Estimates, from a fitted model

# ML-estimated formation enthalpy [eV per atom]; ML-estimated T_m [K]; ML-estimated bulk modulus [GPa]; ML-estimated Debye temperature [K]
LiCdCl3 -1.6 705 26.4 217
Rb2Ti4O9 -3.1 1619 110 488
Al4Cr (space group Im-3m) -0.14 1307 100 548
Y2Ag17 -0.14 1222 92 217
Sr3As2O8 -2.6 1853 82 388
Gd3Tc2S8Br -1.5 1538 69 269
Ni3P2S8 (space group Cmce) -0.42 1069 29.9 259
Al2Si2O7 (space group P4_12_12) -3.3 1630 111 755
EuInO3 -2.7 2117 167 405
Na5InIrO6 -1.6 1275 76 375
CdIrF6 -1.9 763 21.7 205
YBrO -3.3 1657 42.9 261
CuH3PO5 -1.5 796 42.8 427
K3H12C12N13 0.00 338 10.1 227
Al13Ge3 -0.03 794 79 384
ordered Sn0.5Ge0.5O2 (space group P2_1/c) -2.0 1722 223 621
RbCdI3 (space group Pnma) -1.1 651 15.2 117
YbSi2Rh -0.9 1729 134 291
ZnAlSiO4F -3.0 1656 143 629
CsFeO2 -1.8 1533 59 283
MgMo3 0.06 1876 181 401